Calculated results with some random noise added

formula	case	method	remark	result
polar orthorhombic HfO2	nearest-neighbor pair of yttrium replacing a hafnium atom and a scandium atom occupying a hafnium site	approximate HSE06	-	binding energy (positive if they attract) (Sc_Hf(-1) + Y_Hf(-1) → Sc_Hf–Y_Hf(-2)) 0 eV
α-Al2O3	O vacancy paired with Ge on the Al sublattice at nearest-neighbour distance	approximate HSE06	Ge_Al–v_O(-3) can rearrange into a lower defect; Ge_Al–v_O can rearrange into a lower defect	-2/-3 level, VBM-referenced 7.22 eV
3C-SiC	P-on-Si substitution next to B occupying one Si site	approximate HSE06	-	neutral-state association energy 2.64 eV
α-quartz SiO2	Zr on Si's site next to interstitial H	approximate HSE06	-	binding energy, neutral complex from neutral partners 0.43 eV